Within ML-r²SCAN+rVV10 with HSE06 band edges, NbRu (101) on CdAs2 (110) (remark: this method failed a lab check) is found to have an n-type Schottky barrier height of 0.11 eV.
Within ML-r²SCAN+U, Rb2MnF5 (C2/c, No. 15) is found to have an incompressibility of 31.4 GPa.
The (210) surface of ordered Hf0.2Ti0.8O2 (P42/mnm, No. 136) was studied in ML-r2SCAN, where its specific surface energy equals 1.03 J/m2.
Within ML-r2SCAN, a solid solution of ruthenium in palladium at a temperature of 550 K is found to have a grain-boundary segregation free energy ΔG_seg of -0.17 eV.